Estimated by a model fitted to DFT

When P2₁3 PtAl (100) on R-3m RbLaO₂ (10-14) is calculated with ML-estimated r²SCAN+rVV10 (remark: this method failed a lab check: work of separation), the work per unit area to separate the interface into two free surfaces is 1.04 J m-2.